junction between In$_{x}$Ga$_{1-x}$As (x = 0.1875) and In$_{0.25}$Al$_{0.1875}$Ga$_{0.5625}$As (substrate: GaAs(001)) by ML-HSE06 with spin–orbit coupling (remark: this method failed a lab check) -> electron barrier from the first layer into the second 0.2 eV